monoclinic ordered Sn$_{0.5}$Ge$_{0.5}$Se [#10] by ML-r2SCAN+D4 -> E 45 GPa
cubic Zr$_8$Be$_{21}$B$_3$ [#221] by ML-r2SCAN -> E 270 GPa
KTlGeS4 [P21] by ML-r2SCAN+rVV10 -> E 24 GPa
rhombohedral CdGa$_2$P$_2$O$_7$ [#155] by ML-r2SCAN -> E 63 GPa
cubic Ba$_4$TiP$_4$ [#218] by ML-r2SCAN+rVV10 -> E 51 GPa
BaCoPtO6 [P312] by ML-r2SCAN+U -> E 104 GPa
tetragonal KCaCo$_4$As$_4$ [#123] by ML-r2SCAN -> E 94 GPa
tetragonal BaSr$_3$Tl$_2$P$_{14}$ [#119] by ML-r2SCAN+rVV10 -> E 51 GPa